Surrogate-model predictions

Formula	Symmetry	Case	Functional	Remark	Result
calcium fluoride (CaF2)	Fm-3m, No. 225	Ti-C pair (Ti_Ca–C_i)	ML-estimated HSE06 hybrid DFT	shallow levels aren't counted	(0/-) acceptor level below the conduction band 2.03 eV
gallium oxide (Ga2O3)	C2/m, No. 12	In_i migration, β-phase, charge state +1	ML-estimated HSE06 hybrid DFT	-	migration barrier 0.81 eV
ferroelectric orthorhombic HfO2	-	Sn-Li pair (Sn_Hf–Li_i)	estimated HSE06 hybrid DFT	shallow levels aren't counted	(+/-) transition level above the valence band 4.42 eV
4H-SiC	-	F-O pair (FC–OC)	surrogate HSE06 hybrid DFT	shallow levels aren't counted	(0/-) acceptor level above the valence band 2.87 eV
wurtzite AlN	P63mc, No. 186	Ag-Co pair (Ag_Al–Co_i)	ML-HSE06 hybrid DFT	-	pair binding energy ((Ag_Al-Co_i)^{-} formed from Ag_Al^{2-} + Co_i^{+}, energy cost of separating the pair) 1.69 eV
zinc-blende GaSb	-	Ca-Mn pair (CaGa–MnGa)	ML-HSE06 hybrid DFT	shallow levels aren't counted	(0/-) acceptor level above the valence band 0.05 eV
rhombohedral AlLaO3	R-3c, No. 167	Mo-H pair (Mo_La–H_i)	ML-HSE06 hybrid DFT	-	pair binding energy (EF = Ev + Eg/2, energy cost of separating the pair) 0.35 eV
zinc-blende InP	F-43m	Mg on In's site next to interstitial C	estimated HSE06 hybrid DFT	-	pair binding energy ((Mg_In-C_i)^{0} formed from Mg_In^{-} + C_i^{+}, energy cost of separating the pair) 0.82 eV
magnesium oxide (MgO)	Fm-3m, No. 225	vacancy-assisted diffusion of substitutional Fe on Mg sites, rock-salt, charge state -2	ML-r2SCAN meta-GGA	-	migration barrier 1.97 eV
ZnTe	F-43m	F migration by the vacancy mechanism, zinc-blende, on Te's site, paired with a vacancy of Te, charge +3	estimated r2SCAN meta-GGA	-	migration barrier 1.36 eV
zinc-blende GaAs	-	Ca-Cl pair (CaGa–ClAs)	ML-HSE06 hybrid DFT	shallow levels aren't counted	(+/-) transition level below the conduction band 0.1 eV
zinc-blende Si0.5Ge0.5	-	Zn-Cu pair (Zn_Si–Cu_i), an ordered alloy	estimated HSE06 hybrid DFT	shallow levels aren't counted	(0/-) acceptor level above the valence band 0.13 eV